Calculated results with some random noise added

Calculations on the complex formed by a N-on-O substitution and an In-on-Hf substitution in monoclinic HfO<sub>2</sub> with approximate HSE06 hybrid DFT yield a binding energy (positive if they attract) (In_Hf(-1) + N_O(+2) → In_Hf–N_O(+1)) of 1.12 eV.